Rough figures, taken from calculations and perturbed at random

ferroelectric orthorhombic HfO2, zirconium in place of one hafnium atom beside zirconium replacing a hafnium atom by approximate HSE06 -> energy lowering upon pairing, Zr_Hf(-1) + Zr_Hf(0) → Zr_Hf–Zr_Hf(-1) 0.11 eV